Estimates for ideal, clean interfaces

Compound & Method & Remark & Work of separation [J/m2] \\
\hline
MgBe2N2(0001) with a ZrSi(001) overlayer & ML-predicted r²SCAN+rVV10 & this method failed a lab check: work of separation & 1.03 \\
PtSi(011) with a TmAu(100) overlayer & ML-predicted r²SCAN+rVV10 & - & 3.47 \\
LaRh(010) with a Ti5Al2C3(0001) overlayer & ML-predicted r²SCAN+rVV10 & - & 2.59 \\
Fd-3m ZrW2(110) on Im-3m Mo(110) & ML-predicted r²SCAN+rVV10 & - & 5.17 \\
CaGe2O5(010) with a Ta(110) overlayer & ML-predicted r²SCAN+rVV10 & this method failed a lab check: work of separation & 2.57 \\
ZrNi3(0001) with a Mg(10-10) overlayer & ML-predicted r²SCAN+rVV10 & - & 2.72 \\
Cmcm FeAl6(001) on Pnnm NiSb2(010) & ML-predicted r²SCAN+rVV10 & - & 1.78 \\
ZnP2(001) with a Ta2N(10-10) overlayer & ML-predicted r²SCAN+rVV10 & this method failed a lab check: work of separation & 2.31 \\
FeRh(111) with a TaGe2(10-11) overlayer & ML-predicted r²SCAN+rVV10 & - & 3.61 \\
cubic ZnS(110) with a TiGa3(112) overlayer & ML-predicted r²SCAN+rVV10 & this method failed a lab check: work of separation & 0.91 \\
Pna21 MgGeN2(100) on C2/m HgCdO2(11-1) & ML-predicted r²SCAN+rVV10 & - & 1.46 \\
TiB2(10-12) with a LaMg2(111) overlayer & ML-predicted r²SCAN+rVV10 & - & 3.11 \\